Calculated results with some random noise added

Formula  Space group  System  Method  Result
monoclinic ZrO2  P21/c  Sr substituting for Zr next to Ti replacing a Zr atom  approximate HSE06  binding energy (positive if they attract) (Sr_Zr(-2) + Ti_Zr(-1) → Sr_Zr–Ti_Zr(-3)) -0.05 eV
α-Al2O3  -  Zr at a site normally held by Al adjacent to the H interstitial  approximate HSE06  +2/0 level below the conduction band minimum 3.5 eV
monoclinic HfO2  -  complex of W replacing a Hf atom and an O_i interstitial  approximate HSE06  binding energy of the complex formed via W_Hf(+2) + O_i(+1) → W_Hf–O_i(+3) -0.44 eV
alpha-quartz SiO2  P3221  Zr at a site normally held by Si directly beside one N atom in place of a host O atom  approximate HSE06  binding energy (attraction positive) for N_O(0) + Zr_Si(0) → N_O–Zr_Si(0) -0.7 eV
rhombohedral perovskite LaAlO3  -  vacancy left by a missing O atom paired with the Sr-on-La substitution at nearest-neighbour distance  approximate HSE06  binding energy of the 0 complex 0.54 eV